Estimated by a model fitted to DFT

crystal; symmetry; system; method; result
monoclinic HfO2; P21/c; Al_Hf-P_Hf complex; ML-predicted HSE06; complex binding energy, Al_Hf(-1) + P_Hf(+1) → Al_Hf–P_Hf(0) 0.78 eV
SiC; F-43m; Ta(i) with charge +5, 3C; ML-HSE06; diffusion barrier 3.31 eV